To the reader: each result here is what a machine-learned model estimates the named functional would give, not a calculation or measurement. Some random noise has been added.

Evaluating the segregation energy (negative when the best interface site is more stable than a site inside the semiconductor) for H at an interstitial site placed at the RuZn3-on-Si(001) interface (remark: an idealized interface) with estimated r2SCAN gives about -1.11 eV.
The entry for a single vacancy directly beside Hf on a host lattice site in Si (Fd-3m) records the estimated HSE06 neutral-state binding energy as about 2.9 eV.
We consider Mn on a host lattice site and the Zr interstitial side by side in Ge, for which the estimated HSE06 binding energy (cost of moving the two defects far apart, all species neutral) is 2.4 eV.
Turning to a single Na adatom with the Ru-on-W substitution as its nearest neighbour in monolayer WSe2, the estimated HSE06 neutral-pair binding energy amounts to 1.1 eV.
With exchange and correlation described by estimated r2SCAN+rVV10, the impurity-modified work of separation for a layer of W(110) on a substrate of B-ended aluminium diboride-type ScB2(11-21) with 11.9 atoms/nm² of N sandwiched between them (remark: this method has passed no lab check, and failed one on pairs that react) is about 3.4 J/m2.
For the Ir2Si/Si(111) heterointerface hosting Ge at a site normally held by Si (remark: an idealized interface), the segregation energy (dopant energy at the best interface site minus that inside the semiconductor) expected from estimated r2SCAN is -0.37 eV.
Using estimated r2SCAN, we find that the relaxed separation work (lower of the values for leaving the impurity on the film or on the substrate) for the interface between Au(111) and NbN(001) (rock salt structure) containing O at an areal density of 9.4 nm^-2 (remark: not checked against measurements) is 0.1 J/m2.
When the Pd(001)/O-ended PtCoO2(0001) (delafossite structure) interface with Cl at an areal density of 11.0 nm^-2 (remark: not checked against measurements) is treated with estimated r2SCAN, the interfacial work of separation (both surfaces relaxed, impurity retained by the one that binds it more strongly) is about 0.0 J/m2.
The pairwise binding energy for the 1NN complex of one Re atom in place of a host Ge atom with Au at an interstitial site in germanium (remark: all defects neutral), according to estimated HSE06, is 1.3 eV.
